Neural-network predictions for known or invented materials (not simulated directly).

compound & space group & system & functional & remark & result \\
\hline
MgTa$_2$O$_6$(100) on top of RuSe$_2$(100) & - & - & ML-r2SCAN+rVV10 with HSE06 band edges & - & valence offset (film less substrate) -2.39 eV \\
Ba$_2$CaMg$_4$Te$_7$ & #216 & H interstitial (H$_\text{i}$), under the most favorable growth conditions for the defect & ML-r2SCAN+rVV10 with HSE06 band edges & further charges may be stable & formation energy with Fermi level in mid gap 1.41 eV \\
bilayer LaHBi & - & - & ML-r2SCAN+rVV10 & this method failed a lab check & work of separation 0.344 J/m² \\
BeSi$_5$As$_2$(001) surface & #115 & - & ML-r2SCAN+rVV10 & - & ionization energy 4.96 eV \\
W(Hg) alloy at 500 K & - & - & ML-r2SCAN & - & free energy of segregation to grain boundaries -1.79 eV \\
Cu2ZnSiTeS3 & P1 & Er on Zn's site, in the growth that favours it most & ML-r2SCAN+rVV10 with HSE06 band edges & further charges may be stable & formation energy with Fermi level in mid gap 1.89 eV \\
α-hexaboron monoxide & - & B self-interstitial (B$_\text{i}$) & ML-r2SCAN with HSE06 band edges & further charges may be stable & transition level above valence band (0/-1) 2.83 eV \\
Zr$_2$Ag contact on AlN(0001) & - & - & ML-r2SCAN with HSE06 band edges & this method failed a lab check & electron barrier 2.80 eV \\
Na$_3$La$_2$(BO$_3$)$_3$ & #38 & - & ML-r2SCAN & - & hole mass 3.12 m_e \\
SrCu on amorphous ZrO2 & - & - & ML-r2SCAN & a learned potential made the glass; this method failed a lab check & effective work function 3.56 eV \\
non-crystalline SbSeS (atomic ratio Sb:Se:S = 9:54:37) & - & - & ML-r2SCAN & a learned potential made the glass & static dielectric constant 8.7 \\
monolayer phosphorene on In(101) & - & - & ML-r2SCAN+rVV10 & - & unrelaxed work of separation 0.51 J/m² \\